Hint: CrTmPd has an ML-estimated elastic modulus E of 110 GPa. The material of interest, the Zr-Ga-Al compound ZrGa₂.₉₅Al₀.₀₅, has an ML-estimated modulus of elasticity of 170 GPa. By comparison, the ML-estimated Young's modulus of Hf4MgC3 is 280 GPa.